Throughout this document, values are a machine-learned model's estimates of what the named functional would produce, not calculations or measurements. Some random noise has been added.

Question: For an interstitial Na atom sitting between the RhTe2 film and the Ge(110) surface (remark: an idealized interface), what is the segregation energy (dopant energy at the best interface site minus that inside the semiconductor) in ML-estimated r2SCAN? Answer: -0.89 eV.
The entry for substitutional Te at the PtGe/Si(001) interface (remark: an idealized interface) records the ML-estimated r2SCAN segregation energy (best interface site versus semiconductor bulk, negative values favour pile-up) as -1.8 eV.
Using ML-estimated r2SCAN, we find that the interfacial segregation energy for one In atom in place of a host Si atom at the Si(001) face beneath a layer of Sc3Si5 (remark: an idealized interface) is about -1.5 eV.
Within the ML-estimated r2SCAN approximation, the best-site segregation energy for substitutional Ge at the interface of amorphous Ba0.8La0.2O1.1 on Si(001) (remark: an idealized interface; a learned potential made the glass) takes the value 0.00 eV.
For one Sb atom in place of a host Si atom placed at the Yb-on-SiGe(001) interface (remark: an idealized interface), ML-estimated r2SCAN gives the segregation energy (minimum dopant energy over interface sites minus its energy within the semiconductor) as about -2.0 eV.
For interstitial Cu where CaGe (CrB type) meets Si(110) (remark: an idealized interface), the segregation energy (best interface site versus semiconductor bulk, negative values favour pile-up) at the ML-estimated r2SCAN level of theory is about -1.3 eV.
The ML-estimated r2SCAN prediction for the segregation energy per dopant atom of the ScGe (CrB type)/Si(001) heterointerface hosting As substituting for Si (remark: an idealized interface) is -1.8 eV.
For a system consisting of Fe at an interstitial site at the boundary between Si(001) and a film of NbN (remark: an idealized interface), the ML-estimated r2SCAN dopant segregation energy is -1.3 eV.
